Machine-learning estimates for materials that may not exist (not calculations).

According to ML-G0W0 with spin-orbit coupling, AlSbO3 [P212121] has a predicted energy band gap of 5.62 eV.
According to ML-HSE06, LiAlMo4O8 [F-43m] has a predicted energy band gap of 2.56 eV.
According to ML-HSE06, Ba12Au6N [R-3] has a predicted energy band gap of 0.00 eV.
According to ML-HSE06, Ni9In2Sb [P4/mmm] has a predicted energy band gap of 0.00 eV.
At the ML-HSE06 level, BaGa3SiSnGe2 [Cmcm] shows a predicted energy band gap of 0.00 eV.
At the ML-HSE06 level, Hg2GeSiAs4 [I-4] shows a predicted energy band gap of 0.00 eV.
At the ML-HSE06 level, Yb2Zn4AsPH6 [P21] shows a predicted energy band gap of 1.42 eV.
According to ML-HSE06, Sn3HfCr2(PO4)6 [R3] has a predicted energy band gap of 2.97 eV.
According to ML-HSE06, NaTi2Se3 [P-3m1] has a predicted energy band gap of 0.55 eV.
At the ML-HSE06 level, InMoF6 [C2/m] shows a predicted energy band gap of 3.04 eV.
At the ML-HSE06 level, Sr3In2Ge2 [Immm] shows a predicted energy band gap of 0.00 eV.
According to ML-HSE06, Pa6Ta4N15Cl5 [P-3c1] has a predicted energy band gap of 2.01 eV.
According to ML-G0W0 with spin-orbit coupling, NaNdGa4S8 [Fddd] (remark: 4f levels left out) has a predicted energy band gap of 3.67 eV.
At the ML-HSE06 level, CsAmSe2 [P63mc] shows a predicted energy band gap of 0.87 eV.
According to ML-DD-r2SCANH with spin-orbit coupling, KIn2Ni4HgO12 [Pc] has a predicted energy band gap of 1.56 eV.
At the ML-HSE06 level, C12H12Br3N2Zn [P-1] shows a predicted energy band gap of 3.03 eV.
At the ML-HSE06 level, BiSb3O6 [R3m] shows a predicted energy band gap of 3.34 eV.
According to ML-HSE06, CsKCd2P2 [P4mm] has a predicted energy band gap of 1.09 eV.
According to ML-HSE06, Ba2ZnTi2O7 [I4mm] has a predicted energy band gap of 3.49 eV.
At the ML-HSE06+D3 level, Ni2SnIr2O9 [Cc] shows a predicted energy band gap of 0.67 eV.
According to ML-HSE06, Ti3V2Se7 [F-43m] has a predicted energy band gap of 0.42 eV.
According to ML-HSE06, InAsO4 [I-4] has a predicted energy band gap of 4.65 eV.
According to ML-HSE06, CuCo2(PO4)2 [P-1] has a predicted energy band gap of 3.49 eV.
At the ML-DD-RSH-CAM with spin-orbit coupling level, MgW2O4(AsO4)2 [P21/c] shows a predicted energy band gap of 6.47 eV.
According to ML-HSE06, RbKPdS2 [C2/c] has a predicted energy band gap of 2.16 eV.
According to ML-HSE06, C15H13N3O2 [P-1] has a predicted energy band gap of 3.22 eV.
At the ML-GW (G0W0@r2SCAN) level, InHf2TaS8 [I-42m] shows a predicted energy band gap of 1.52 eV.
At the ML-HSE06 level, PaTiO3 [P-4] shows a predicted energy band gap of 0.73 eV.
According to ML-HSE06, Na2ZrTe3 [C2/m] has a predicted energy band gap of 1.28 eV.
According to ML-HSE06, C4H7ClN2Na2O4Se [Imma] has a predicted energy band gap of 3.38 eV.
According to ML-GW (G0W0@r2SCAN), ZrTa2Se6 [P42/m] has a predicted energy band gap of 0.45 eV.
According to ML-HSE06, AuPbZn2As2I2 [Pmma] has a predicted energy band gap of 0.53 eV.